- hexagonal Hf2Ti2C3 (#191): ML-r²SCAN, quasi-harmonic to first order r2SCAN-calculated average linear thermal expansivity at T = 300 K 5.4 ppm/°C
- Y3Pd2Zn9 (Immm): ML-DFT-r2SCAN mean linear CTE at 300 K 16.3 ppm/°C
- tetragonal GaYO3 (#136): ML-DFT-r2SCAN mean linear CTE at 300 K 8.2 ppm/°C
- YNaO2 (R-3m): ML-r²SCAN, quasi-harmonic to first order r2SCAN-calculated average linear thermal expansivity at T = 300 K 14.4 ppm/°C